Approximate values from a learned model for possibly hypothetical materials (not simulated directly)

ML-r2SCAN+rVV10 run on BiSbS3 (P21/c) finished: estimated band gap E_g = 1.61 eV
ML-HSE06 + SOC run on In0.3125Ga0.6875As0.125Sb0.875/Al0.25Ga0.75Sb on InP(001) (remark: this method failed a lab check) finished: conduction band lineup (Al0.25Ga0.75Sb measured from In0.3125Ga0.6875As0.125Sb0.875) = 0.29 eV
ML-r2SCAN run on Al2SnO5 (I4/mcm) finished: directionally averaged lattice thermal conductivity κ_l at 300 K for a monoisotopic composition (Peierls–Boltzmann equation, r2SCAN) = 6.8 W/(m K)
ML-HSE06 + SOC run on In0.8125Al0.1875As0.4375P0.5625/In0.9375Ga0.0625P on InP(001) (remark: this method failed a lab check) finished: valence band lineup (In0.8125Al0.1875As0.4375P0.5625 measured from In0.9375Ga0.0625P) = 0.12 eV
ML-r2SCAN+rVV10 with HSE06 band edges run on cubic CeO2 (110)/orthorhombic GeSe (100) finished: valence band lineup (CeO2 measured from GeSe) = -2.42 eV
ML-r2SCAN run on Ca3TlInPb3S8(021) slab (Cmmm) finished: surface energy σ = 0.35 J/m^2
ML-r2SCAN run on LaFeCo2 (R-3m), (01-11) surface finished: surface energy σ = 1.38 J/m^2
ML-HSE06 run on ScNbO3 (P1) finished: estimated band gap E_g = 1.97 eV